A fitted model's guesses for known or invented materials (not calculations).

With ML-r2SCAN meta-GGA, we obtain for (ZrO2)0.503(HfO2)0.338(TiO2)0.133(Al2O3)0.026 glass (remark: a learned potential made the glass) an ε_s of 21.8.